Surrogate-model predictions

compound; theory; remark; result
TmAu(110) on top of Rh(111); surrogate r2SCAN+rVV10; -; work of separation per unit area 3.98 J m-2
Mg2PN3(100) on top of Rb2O(111); surrogate r2SCAN+rVV10; -; work of separation per unit area 0.48 J m-2
LuN(100) on top of Rb2PtCl6(100); surrogate r2SCAN+rVV10; -; work of separation per unit area 0.27 J m-2
Ac(110) on top of Ti8Se3(001); surrogate r2SCAN+rVV10; -; work of separation per unit area 1.92 J m-2
SrPd5(0001) on top of PtTe(0001); surrogate r2SCAN+rVV10; -; work of separation per unit area 1.97 J m-2
ZrB2(0001) on top of BaMg2Sb2(0001); surrogate r2SCAN+rVV10; this method failed a lab check: work of separation; work of separation per unit area 1.94 J m-2
Ti3AlC2(0001) on top of Bi(01-15); surrogate r2SCAN+rVV10; -; work of separation per unit area 2.27 J m-2
Lu(10-10) on top of AlN(10-10); surrogate r2SCAN+rVV10; this method failed a lab check: work of separation; work of separation per unit area 2.61 J m-2
ScPt(110) on top of TiO2(100) [P42/mnm]; surrogate r2SCAN+rVV10; this method failed a lab check: work of separation; work of separation per unit area 1.49 J m-2
ScPt3(111) on top of hexagonal La(0001); surrogate r2SCAN+rVV10; -; work of separation per unit area 3.42 J m-2
Ni(110) on top of Bi2Ru2O7(100); surrogate r2SCAN+rVV10; -; work of separation per unit area 2.13 J m-2
Sn(100) on PdSi(111) (MnP structure); surrogate r2SCAN+rVV10; this method has passed no lab check, and failed one on pairs that react; interface separation energy 1.54 J m-2
HfB2(11-20) on top of TaTe4(100); surrogate r2SCAN+rVV10; -; work of separation per unit area 1.44 J m-2
TiIr3(111) on top of Fe3C(010); surrogate r2SCAN+rVV10; -; work of separation per unit area 5.2 J m-2
VP(10-10) on top of TaC(100); surrogate r2SCAN+rVV10; -; work of separation per unit area 1.24 J m-2
CsBr(100) on top of KCl(100); surrogate r2SCAN+rVV10; -; work of separation per unit area 0.15 J m-2
ZrGe(010) on top of LiF(100); surrogate r2SCAN+rVV10; this method failed a lab check: work of separation; work of separation per unit area 0.53 J m-2
TiN(100) on top of SrMg(111); surrogate r2SCAN+rVV10; -; work of separation per unit area 1.27 J m-2
Ru(0001) on top of Li2Se(110); surrogate r2SCAN+rVV10; this method failed a lab check: work of separation; work of separation per unit area 1.36 J m-2
Ni(111) on rutile-structured IrO2(100); surrogate r2SCAN+rVV10; this method has passed no lab check, and failed one on pairs that react; interface separation energy 3.08 J m-2
Cmm2 V2MoO8(010) on F-43m GaP(110); surrogate r2SCAN+rVV10; -; work of separation per unit area 1.31 J m-2
AlP(110) on top of SrN2O6(110); surrogate r2SCAN+rVV10; -; work of separation per unit area 0.58 J m-2
P4/mbm V3B2(100) on Immm Li2PdO2(001); surrogate r2SCAN+rVV10; this method failed a lab check: work of separation; work of separation per unit area 3.16 J m-2
Cu3Ge(001) on top of NbP(001); surrogate r2SCAN+rVV10; -; work of separation per unit area 3.54 J m-2